These calculated values have been blurred a little, so none is exact

1. α-Al2O3 (space group R-3c), C on Al's site next to Mg on Al's site: approximate DFT-HSE06 binding energy (positive if they attract) (C_Al(+1) + Mg_Al(-1) → C_Al–Mg_Al(0)) 0.56 eV
2. diamond cubic Si (space group Fd-3m), N on Si's site next to Zn on Si's site: approximate DFT-HSE06 binding energy (positive if they attract) (N_Si(0) + Zn_Si(-1) → N_Si–Zn_Si(-1)) 2.19 eV
3. 3C-silicon carbide, phosphorus-aluminum pair (P_Si–Al_Si): approximate DFT-HSE06 (remark: Al_Si(0) may not be converged) binding energy (positive if they attract) (between neutral defects) 1.98 eV
4. wurtzite gallium(III) nitride, lithium-lithium pair (Li_Ga–Li_Ga): approximate DFT-HSE06 binding energy (positive if they attract) (Li_Ga(-2) + Li_Ga(-1) → Li_Ga–Li_Ga(-3)) -0.26 eV
5. monoclinic hafnia, tin-lutetium pair (Sn_Hf–Lu_Hf): approximate DFT-HSE06 binding energy (positive if they attract) (between neutral defects) 0.1 eV